Properties predicted by machine learning (not simulated directly):

Q: What does ML-r2SCAN+rVV10 give for Tl (0001) on a PbWO$_4$ (001) (scheelite structure) substrate (remark: this method failed a lab check)?
A: The W$_{sep}$ is 0.39 J/m^2.

Task: estimate the ML-RPBE result for a Ta$_{10}$Ni$_3$Sn$_2$Rh(20$\bar{2}$1) slab (P$\bar{6}$2m, No. 189).
Answer: E$_{ads}$(H) from RPBE -0.98 eV

Q: What does ML-r2SCAN+rVV10 give for glassy Hf$_{0.7}$Al$_{0.22}$Sc$_{0.08}$O$_{0.964}$N$_{0.591}$ (remark: a learned potential made the glass)?
A: The ΔE$_f$ is -2.84 eV/atom.

Q: What does ML-r2SCAN+rVV10 give for the Pnma PtSi (011)/C2/c Nb$_2$O$_5$ (111) interface (remark: this method failed a lab check)?
A: The W$_{sep}$ is 1.43 J/m^2.

Task: estimate the ML-DFT-r2SCAN result for a HfZr$_2$O$_6$(011) slab (Pbca, No. 61) (from the bulk band edges).
Answer: ionisation energy 6.65 eV

Task: estimate the ML-DFT-r2SCAN result for Ti$_3$Al$_3$GaAu (P$\bar{4}$m2, No. 115).
Answer: bulk modulus B$_0$ 126 GPa

Task: estimate the ML-DFT-r2SCAN result for glassy 57.6SiO$_2$-33.5HfO$_2$-4.7K$_2$O-4.2ZnO (mol%) (remark: a learned potential made the glass).
Answer: static dielectric constant 7.7

Q: What does ML-r2SCAN+rVV10 with HSE06 band edges give for Pnma LaBO3(101) on Fd-3m Si(100)?
A: The valence band step from the substrate to the film is -3.58 eV.